Properties predicted by machine learning for materials that may not exist (not simulated directly).

formula, space group, system, method, result
FrPrInAsH4, Cc, -, ML-r²SCAN + SOC, VB spin splitting 9.73 meV
SrFe2O4, Cmc21, at 300 K, ML-r²SCAN+U, off-diagonal contribution to lattice thermal conductivity in percent 13.7
Co3N, Pmma, -, ML-r²SCAN, highest magnetic moment on any atom 1.74 μB
Ni6GeSe2O6, Pba2, -, ML-HSE, highest magnetic moment on any atom 1.63 μB
MgCuZn(20-1) slab, C2/m, -, ML-r²SCAN, average surface stress (f_xx + f_yy)/2 (positive in tension) 1.10 N/m
Ba2La3PdPt, P-31m, -, ML-r²SCAN+rVV10, elastic modulus c33 33 GPa
ScIn2AuBa2, P-3m1, -, ML-r²SCAN, reflectance at a wavelength of 650 nm 50.7 %
Y2Hg17, R-3m, -, ML-r²SCAN, Poisson's ratio 0.418
Ba4SeS3, Cc, -, ML-r²SCAN+rVV10 and r²SCAN, highest infrared-active longitudinal optical mode frequency 248 cm⁻¹
Pd3TiO8, Pm, -, ML-PBEsol+U, below-gap reflectance 0.314
Li2C3(11-1) slab, C2/m, -, ML-r²SCAN, average surface stress (f_xx + f_yy)/2 (positive in tension) 0.42 N/m
La3ONTe2, C2/m, -, ML-r²SCAN shifted to the HSE06 gap, birefringence Δn at 589 nm 0.189